Learned estimates of DFT results for known or invented materials:

Ga0.3125Al0.6875As–In0.125Al0.3125Ga0.5625As0.5625P0.4375 heterointerface on GaAs(001) | ML-HSE06 + spin-orbit coupling (remark: this method failed a lab check) | electron barrier from the first layer into the second 0.04 eV
Na2CuNbS4 (112) surface in P-42m, no. 111 | ML-r2SCAN+rVV10 | ionization potential 4.74 eV
In0.65Ge0.26S0.09 glass | ML-r2SCAN with HSE06's shift (remark: a learned potential made the glass; this method failed a lab check) | predicted Tauc gap 0.32 eV
ordered SrIn0.8Al0.2 in P4/mmm, no. 123 | ML-r2SCAN | bulk modulus 30.7 GPa